Task: estimate the ML-r2SCAN+rVV10 with HSE06 band edges result for P63/m Ba4Ta2O9(0001) grown on F-43m BeTe(111)B, lattice match 2.
Answer: valence-band offset (Ba4Ta2O9 minus BeTe) -2.6 eV

Task: estimate the ML-r2SCAN+rVV10 with HSE06 band edges result for Fd-3m ZnAl2S4(110) grown on Fd-3m Si(110).
Answer: valence-band offset (ZnAl2S4 minus Si) -1.8 eV

Task: estimate the ML-r2SCAN+rVV10 with HSE06 band edges result for P21/m HfSe3(101) grown on P63/mmc WSe2(0001).
Answer: valence-band offset (HfSe3 minus WSe2) -0.2 eV

Q: What does ML-r2SCAN+rVV10 with HSE06 band edges give for Pnma GeS(001) grown on P63mc AlN(10-10)?
A: The valence-band offset (GeS minus AlN) is 2.1 eV.

Task: estimate the ML-r2SCAN+rVV10 with HSE06 band edges result for R-3c TeO3(0001) on P6322 BaAl2O4(0001).
Answer: valence-band offset (TeO3 minus BaAl2O4) -1.1 eV

Q: What does ML-r2SCAN+rVV10 with HSE06 band edges give for P6322 SrTa4O11(10-12) on I-42m Cu2HgSiTe4(001)?
A: The valence-band offset (SrTa4O11 minus Cu2HgSiTe4) is -3.1 eV.

Q: What does ML-r2SCAN+rVV10 with HSE06 band edges give for R-3m AgScO2(01-12) grown on Fd-3m Ge(110)?
A: The valence-band offset (AgScO2 minus Ge) is -2.3 eV.

Q: What does ML-r2SCAN+rVV10 with HSE06 band edges give for R-3m Bi2Te2Se(0001) on Pmc21 AlGaN2(100) [wurtzite (11-20)]?
A: The valence-band offset (Bi2Te2Se minus AlGaN2) is 0.9 eV.

Q: What does ML-r2SCAN+rVV10 with HSE06 band edges give for I-42m Cu2CdSnS4(001) grown on P42/mnm SnO2(110)?
A: The valence-band offset (Cu2CdSnS4 minus SnO2) is 2.8 eV.

Q: What does ML-r2SCAN+rVV10 with HSE06 band edges give for F-43m GaAs(110) grown on Immm CsS(101)?
A: The valence-band offset (GaAs minus CsS) is 0.4 eV.

Task: estimate the ML-r2SCAN+rVV10 with HSE06 band edges result for Fm-3m KF(100) on Fm-3m K2Pt(110), fit 3.
Answer: valence-band offset (KF minus K2Pt) -5.0 eV

Task: estimate the ML-r2SCAN+rVV10 with HSE06 band edges result for Pnna GeAsSe(001) grown on Fm-3m PbSe(100).
Answer: valence-band offset (GeAsSe minus PbSe) -1.6 eV